These calculated values have been blurred a little, so none is exact

## h-boron nitride (P63/mmc), C-O pair (C_N–O_N)
approximate HSE06 hybrid DFT results
complex binding energy for neutral pair from neutral constituents (positive = bound): 3.28 eV

## alpha-quartz SiO2 (P3221), Al on Si's site next to N on O's site
approximate HSE06 hybrid DFT results
E(-/2-) - E_VBM: 5.33 eV